According to ML-DFT-r2SCAN, a neutral O-site vacancy in Gd2AlSbO7 (Imma) (O-rich regime) has a ΔE_f without atomic relaxation of 5.1 eV.

At the ML-DFT-r2SCAN level, a neutral Pd-site vacancy in Ti5Pd4Ag (P4/mmm) (Pd-rich regime) shows a ΔE_f without atomic relaxation of 2.7 eV.

At the ML-DFT-r2SCAN level, a neutral Sb vacancy in CaSb3O6 (R-3) (Sb-rich) shows a ΔE_f without atomic relaxation of 4.6 eV.

At the ML-r²SCAN+rVV10 level, a neutral O-site vacancy in V3Te2O (Pbam) (O-rich regime) shows a ΔE_f without atomic relaxation of 6 eV.

At the ML-DFT-r2SCAN level, a neutral In-site vacancy in In2AlO4 (P-1) (In-rich regime) shows a ΔE_f without atomic relaxation of 6 eV.

According to ML-DFT-r2SCAN, a neutral As-site vacancy in CaCuAs (I4_1md) (As-rich regime) has a ΔE_f without atomic relaxation of 3.9 eV.

According to ML-DFT-r2SCAN, a neutral Bi-site vacancy in Bi2MnHfS6 (Pbcn) (Bi-rich regime) has a ΔE_f without atomic relaxation of 4.0 eV.

At the ML-DFT-r2SCAN level, a neutral O vacancy in HfSn3O8 (Cmmm) (O-rich) shows a ΔE_f without atomic relaxation of 5 eV.